Estimates, from a fitted model

For each compound: ML-estimated Debye temperature Θ_D [K]; ML-estimated linear thermal expansion coefficient [10⁻⁶/K]
NO4Ta | 284, 14.6
Mg3Sb0.995Bi0.995Te0.009Se0.001 | 197, 20.5
La0.9Tb0.1 | 143, 7.8
K2OSb2Te2 | 152, 24.3
Pb0.7Sn0.3Se0.93Te0.07 (space group Fm-3m) | 181, 20.0
PtTi2 | 341, 10.6
Fe2OSi2 | 546, 10.9
Bi12LaOs4 | 168, 12.6
NbCoP | 496, 9.1
CoRh2Ta2 | 305, 8.2
Si3Al4 | 502, 10.0
Br11K3Tc2 | 132, 33.3
Cu3LaNb4O12 | 477, 8.2
HfSe2Ta | 252, 9.7
BiK | 127, 33.7
Ba0.8Sr0.2Pd2As2 | 241, 18.3
Sr8Ga17.7Si28.3 | 363, 11.0
Ni2RbS2 | 230, 28.4
SrHgS2 (space group I-42d) | 204, 13.9
Bi5Ce3Zr | 167, 14.8
GaRe | 381, 8.7
Ce2Li3Si5 | 392, 14.7
BeBiK | 219, 21.1
Pb0.8Sn0.2S0.89Te0.11 | 190, 19.2